# Predictions of a model fitted to DFT (not simulated directly)

Ba0.5Pb0.5Sn0.75Ti0.25O3/LaGa0.5Y0.5O3 on NdScO3(001)
functional: an ML model of a dielectric-dependent hybrid+SOC
remark: this method failed a lab check
conduction band discontinuity ΔEc (positive if higher in LaGa₀.₅Y₀.₅O₃): 2.50 eV

β-AlIn₀.₂₅Ga₀.₇₅O₃/β-AlIn₀.₅Ga₀.₅O₃ heterostructure (substrate: β-Ga₂O₃(010))
functional: an ML model of a dielectric-dependent hybrid+SOC
remark: this method failed a lab check
conduction band discontinuity ΔEc (positive if higher in β-AlIn₀.₅Ga₀.₅O₃): -0.59 eV

β-Al₁.₂₅In₀.₂₅Ga₀.₅O₃/β-In₀.₂₅Ga₁.₇₅O₃ heterostructure (substrate: β-In₀.₂₅Ga₁.₇₅O₃(2̄01))
functional: an ML model of a dielectric-dependent hybrid+SOC
remark: this method failed a lab check
conduction band discontinuity ΔEc (positive if higher in β-In₀.₂₅Ga₁.₇₅O₃): -0.75 eV

β-Al0.5Ga1.5O3/β-Al1.25In0.5Ga0.25O3 on β-Ga2O3(001)
functional: an ML model of a dielectric-dependent hybrid+SOC
remark: this method failed a lab check
conduction band discontinuity ΔEc (positive if higher in β-Al₁.₂₅In₀.₅Ga₀.₂₅O₃): 0.07 eV

NaTa₀.₂₅Sb₀.₇₅O₃/BiAl₀.₂₅Sc₀.₇₅O₃ heterostructure (substrate: SrTiO₃(001))
functional: an ML model of a dielectric-dependent hybrid+SOC
remark: this method failed a lab check
conduction band discontinuity ΔEc (positive if higher in BiAl₀.₂₅Sc₀.₇₅O₃): 0.66 eV

Sr₀.₅Ca₀.₅TiO₃/Ba₀.₅Pb₀.₅Sn₀.₂₅Ti₀.₇₅O₃ heterostructure (substrate: K₀.₅Ag₀.₅NbO₃(001))
functional: an ML model of a dielectric-dependent hybrid+SOC
remark: this method failed a lab check
conduction band discontinuity ΔEc (positive if higher in Ba₀.₅Pb₀.₅Sn₀.₂₅Ti₀.₇₅O₃): -0.25 eV

CaSn₀.₇₅Ge₀.₂₅O₃/LaGaO₃ heterostructure (substrate: SrTiO₃(001))
functional: an ML model of a dielectric-dependent hybrid+SOC
remark: this method failed a lab check
conduction band discontinuity ΔEc (positive if higher in LaGaO₃): 1.43 eV

β-Al₁.₅Ga₀.₅O₃/β-Al₁.₂₅In₀.₂₅Ga₀.₅O₃ heterostructure (substrate: β-Al₀.₅Ga₁.₅O₃(2̄01))
functional: an ML model of a dielectric-dependent hybrid+SOC
remark: this method failed a lab check
conduction band discontinuity ΔEc (positive if higher in β-Al₁.₂₅In₀.₂₅Ga₀.₅O₃): -0.47 eV

SrHfO₃/BiAlO₃ heterostructure (substrate: NdScO₃(001))
functional: an ML model of a dielectric-dependent hybrid+SOC
remark: this method failed a lab check
conduction band discontinuity ΔEc (positive if higher in BiAlO₃): -2.57 eV

NaNb₀.₇₅Sb₀.₂₅O₃/PbHfO₃ heterostructure (substrate: BiScO₃(001))
functional: an ML model of a dielectric-dependent hybrid+SOC
remark: this method failed a lab check
conduction band discontinuity ΔEc (positive if higher in PbHfO₃): 0.82 eV

β-Ga₂O₃/β-Al₀.₂₅Ga₁.₇₅O₃ heterostructure (substrate: β-Al₁.₅In₀.₂₅Ga₀.₂₅O₃(001))
functional: an ML model of a dielectric-dependent hybrid+SOC
remark: this method failed a lab check
conduction band discontinuity ΔEc (positive if higher in β-Al₀.₂₅Ga₁.₇₅O₃): 0.20 eV

β-Al₁.₂₅In₀.₂₅Ga₀.₅O₃/β-Al₀.₇₅Ga₁.₂₅O₃ heterostructure (substrate: β-Al₀.₅Ga₁.₅O₃(2̄01))
functional: an ML model of a dielectric-dependent hybrid+SOC
remark: this method failed a lab check
conduction band discontinuity ΔEc (positive if higher in β-Al₀.₇₅Ga₁.₂₅O₃): -0.18 eV